Estimated by a model fitted to DFT

formula	method	remark	result
P6_3/mmc Os (10-10)/P6/mmm La10Si8O3 (10-10) interface	estimated r2SCAN+rVV10	-	work of interfacial separation 3.93 J m-2
Pd(111) on Mg-ended KMgF3(001) (cubic perovskite structure)	estimated r2SCAN+rVV10	this method failed a lab check: a work of adhesion's change between two substrates	work of separation (WoS) 0.62 J m-2
P4/nmm ZrS (001)/P6_222 TaGe2 (10-11) interface	estimated r2SCAN+rVV10	-	work of interfacial separation 1.23 J m-2
Pm-3m CuAu3 (100)/P4/mmm TaRu (101) interface	estimated r2SCAN+rVV10	-	work of interfacial separation 3.72 J m-2
Pmn2_1 WTe2 (001)/P2_1/m Ir4Si5 (10-1) interface	estimated r2SCAN+rVV10	-	work of interfacial separation 1.06 J m-2
Pm-3m ZrIr3 (100)/P6/mmm ScB2 (11-20) interface	estimated r2SCAN+rVV10	-	work of interfacial separation 5.43 J m-2
In (101) bonded to Nb2O5 (110)	estimated r2SCAN+rVV10	this method failed a lab check: a work of adhesion's change between two substrates	work of separation (WoS) 0.8 J m-2
P6_3/mmc Ti3Al (10-10)/I4_1md TaAs (001) interface	estimated r2SCAN+rVV10	-	work of interfacial separation 4.61 J m-2
Pm-3m ScAl3 (111)/Pm-3m Pd3Sn (111) interface	estimated r2SCAN+rVV10	-	work of interfacial separation 3.33 J m-2
P4_132 Mo3Al2C (110)/I4_1md TaP (001) interface	estimated r2SCAN+rVV10	-	work of interfacial separation 4.73 J m-2
P6_3/mmc PtSb (10-10)/P6_3/mmc Ti3Al (0001) interface	estimated r2SCAN+rVV10	-	work of interfacial separation 2.97 J m-2
Pm-3m SrHg(100) on Fd-3m ZnAl2O4(110)	estimated r2SCAN+rVV10	this method failed a lab check: work of separation	work of interfacial separation 1.45 J m-2
P4/mmm NbIr (101)/P6_422 TaSi2 (0001) interface	estimated r2SCAN+rVV10	-	work of interfacial separation 4.88 J m-2
R-3m RbHoSe2 (10-11)/I4/m Ga2Te5 (101) interface	estimated r2SCAN+rVV10	-	work of interfacial separation 0.39 J m-2
P6_3/mmc Cr2AlC (10-10)/Pm-3m PaIr3 (110) interface	estimated r2SCAN+rVV10	-	work of interfacial separation 3.49 J m-2
Ir (111) bonded to KCl (110)	estimated r2SCAN+rVV10	this method failed a lab check: a work of adhesion's change between two substrates	work of separation (WoS) 0.55 J m-2
P4/mmm PdHg(111) on Fm-3m Au(100)	estimated r2SCAN+rVV10	-	work of interfacial separation 2.3 J m-2
P6/mmm HfB2 (10-11)/P31c Si3N4 (10-10) interface	estimated r2SCAN+rVV10	this method failed a lab check: work of separation	work of interfacial separation 2.46 J m-2
Pnma ZrGe (010)/P6_3/mmc Tc (0001) interface	estimated r2SCAN+rVV10	-	work of interfacial separation 3.64 J m-2
Pnma Ni3B (001)/P4_2/mnm TaO2 (100) interface	estimated r2SCAN+rVV10	-	work of interfacial separation 2.28 J m-2
Fm-3m TaN (100)/I-42d CdSnAs2 (100) interface	estimated r2SCAN+rVV10	this method failed a lab check: work of separation	work of interfacial separation 0.91 J m-2
Ama2 Sr2SnS4(100) on Pca21 ZrO2(110)	estimated r2SCAN+rVV10	-	work of interfacial separation 1.02 J m-2
Fd-3m NdMg2(111) on P63/mmc Ta2GaC(0001)	estimated r2SCAN+rVV10	-	work of interfacial separation 3.17 J m-2
P2/c YTaO4 (001)/I4_1/amd TiO2 (101) interface	estimated r2SCAN+rVV10	-	work of interfacial separation 1.3 J m-2
Fm-3m ZrB12 (100)/Fm-3m MnS (100) interface	estimated r2SCAN+rVV10	this method failed a lab check: work of separation	work of interfacial separation 1.72 J m-2
Fm-3m NaI (100)/I4_1/a SrAu2O4 (112) interface	estimated r2SCAN+rVV10	-	work of interfacial separation 0.48 J m-2
Amm2 La4O4Se3 (100)/Fm-3m ThO2 (111) interface	estimated r2SCAN+rVV10	-	work of interfacial separation 0.69 J m-2
Pnnm FeAs2 (010)/Pnma YCuS2 (001) interface	estimated r2SCAN+rVV10	-	work of interfacial separation 0.42 J m-2
Fm-3m Cu (111)/Ibam SiS2 (100) interface	estimated r2SCAN+rVV10	this method failed a lab check: work of separation	work of interfacial separation 0.36 J m-2
P6/mmm YB2(10-11) on Pnnm CuSe2(010)	estimated r2SCAN+rVV10	-	work of interfacial separation 2.41 J m-2
Pnma SrIn2O4(100) on I-4 BAsO4(100)	estimated r2SCAN+rVV10	-	work of interfacial separation 0.52 J m-2
P2_1/c Co2Al9 (001)/I4/mcm Ba3TiS5 (001) interface	estimated r2SCAN+rVV10	this method failed a lab check: work of separation	work of interfacial separation 1.03 J m-2